Estimates for ideal, clean interfaces

Pt(001) coating on HfGeO4(112) / ML-estimated r2SCAN+rVV10 (remark: this method failed a lab check: a work of adhesion's change between two substrates) / interfacial work of separation 1.7 J/m2
Pm-3m AuZn(110) on Fm-3m YH2(111) / ML-estimated r2SCAN+rVV10 / interfacial work of separation 2 J/m2
PtGe(011)/NiSb(0001) stack / ML-estimated r2SCAN+rVV10 / interfacial work of separation 2.8 J/m2
IrSi(011)/GeS(001) stack / ML-estimated r2SCAN+rVV10 (remark: this method failed a lab check: work of separation) / interfacial work of separation 1.3 J/m2